La2KHO3 exhibits an ML-estimated bulk modulus K of 61 GPa.